Machine-learning estimates, not calculations

With ML-r2SCAN+rVV10, we obtain for Ca-ended CaSnO$_3$(010) covered by La(111) (remark: this method failed a lab check: a work of adhesion's change between two substrates) a work of separation of 1.46 J/m².

With ML-r2SCAN+rVV10, we obtain for cubic TbHg(111)/cubic K$_2$O(111) (remark: this method failed a lab check: work of separation) a work of separation of 1.2 J/m².

Calculations on cubic LaCd(100)/cubic GaAs(110) with ML-r2SCAN+rVV10 (remark: this method failed a lab check: work of separation) yield a work of separation of 2.07 J/m².

With ML-r2SCAN+rVV10, we obtain for marcasite-type NiSb$_2$(010)/C-type Dy$_2$O$_3$(110) (remark: this method failed a lab check: work of separation) a work of separation of 0.95 J/m².

Calculations on D022 NbGa$_3$(112)/bcc Mo(110) with ML-r2SCAN+rVV10 yield a work of separation of 4.44 J/m².

Calculations on AlB2-type ThNi$_2$(0001)/tetragonal InBi(001) with ML-r2SCAN+rVV10 yield a work of separation of 2.41 J/m².

Calculations on η′-Cu$_6$Sn$_5$(001)/cubic Pd$_3$Sn(100) with ML-r2SCAN+rVV10 yield a work of separation of 3.06 J/m².

Calculations on Cmcm CrB(111) on P-3m1 La2O2Se(0001) with ML-r2SCAN+rVV10 (remark: this method failed a lab check: work of separation) yield a work of separation of 1.21 J/m².

Calculations on MoSi2-type TaNi$_2$(001)/tetragonal TaTe$_4$(110) with ML-r2SCAN+rVV10 yield a work of separation of 2.06 J/m².

Calculations on tetragonal CoPt(001)/tetragonal Nb$_4$N$_5$(001) with ML-r2SCAN+rVV10 yield a work of separation of 2.94 J/m².

Calculations on rutile IrO$_2$(100)/hexagonal TiB$_2$(10-11) with ML-r2SCAN+rVV10 yield a work of separation of 3.63 J/m².

With ML-r2SCAN+rVV10, we obtain for P6/mmm NbAu2(10-11) on P4/nmm PbBrF(001) (remark: this method failed a lab check: work of separation) a work of separation of 0.7 J/m².

Calculations on γ′-Cu$_3$Al(021)/trigonal TiSe$_2$(0001) with ML-r2SCAN+rVV10 yield a work of separation of 0.96 J/m².

With ML-r2SCAN+rVV10, we obtain for orthorhombic PtSi(101)/tetragonal Ir$_3$Si(110) a work of separation of 4.26 J/m².

With ML-r2SCAN+rVV10, we obtain for orthorhombic PtSi(011)/cubic Ir(100) a work of separation of 4.39 J/m².

With ML-r2SCAN+rVV10, we obtain for cubic Cs$_2$SnCl$_6$(110)/eulytite-type Bi$_4$Ge$_3$O$_{12}$(110) a work of separation of 0.33 J/m².

Calculations on N-ended tungsten carbide-type TaN(10−12) covered by Ce(111) with ML-r2SCAN+rVV10 (remark: this method has passed no lab check, and failed one on pairs that react) yield a work of separation of 3.73 J/m².

With ML-r2SCAN+rVV10, we obtain for I4/mmm MoSi2(101) on P4/nmm LiOH(001) (remark: this method failed a lab check: work of separation) a work of separation of 0.34 J/m².

With ML-r2SCAN+rVV10, we obtain for cubic TaN(100)/B2 TiRe(111) a work of separation of 4.4 J/m².

Calculations on SnO2-ended BaSnO$_3$(001) covered by Zn(0001) with ML-r2SCAN+rVV10 (remark: this method failed a lab check: a work of adhesion's change between two substrates) yield a work of separation of 1.12 J/m².

With ML-r2SCAN+rVV10, we obtain for TiSi$_2$(010) (Cmcm)/tetragonal PtS(101) (remark: this method failed a lab check: work of separation) a work of separation of 2.69 J/m².

Calculations on tetragonal Ir$_3$Si(110)/orthorhombic Fe$_3$Al$_2$Si$_4$(001) with ML-r2SCAN+rVV10 yield a work of separation of 6.14 J/m².

With ML-r2SCAN+rVV10, we obtain for P6/mmm LaGa2(10-11) on Fm-3m TbAs(100) a work of separation of 1.34 J/m².

Calculations on Cmcm LaRh(010) on I-43d Y2C3(110) with ML-r2SCAN+rVV10 yield a work of separation of 1.71 J/m².

With ML-r2SCAN+rVV10, we obtain for fcc Cu(111)/cubic V$_3$Ge(110) a work of separation of 3.97 J/m².

Calculations on bcc Mo(110)/cubic ZnS(111)B with ML-r2SCAN+rVV10 (remark: this method failed a lab check: work of separation) yield a work of separation of 2.28 J/m².

With ML-r2SCAN+rVV10, we obtain for CsCl-type LiTl(110)/cubic BN(110) (remark: this method failed a lab check: work of separation) a work of separation of 0.94 J/m².

Calculations on tetragonal NbTe$_4$(110)/cubic Ir(110) with ML-r2SCAN+rVV10 yield a work of separation of 2.41 J/m².

With ML-r2SCAN+rVV10, we obtain for orthorhombic FeAl$_6$(100)/bcc Cs(110) a work of separation of 0.83 J/m².

With ML-r2SCAN+rVV10, we obtain for orthorhombic CuTe(001)/cubic C(100) (remark: this method failed a lab check: work of separation) a work of separation of 0.54 J/m².

Calculations on P21/c MoO2(010) on Pm-3m Pd3Sn(100) with ML-r2SCAN+rVV10 yield a work of separation of 1.35 J/m².

Calculations on L12 CuAu$_3$(100)/rhombohedral RbPrSe$_2$(10-11) with ML-r2SCAN+rVV10 (remark: this method failed a lab check: work of separation) yield a work of separation of 0.82 J/m².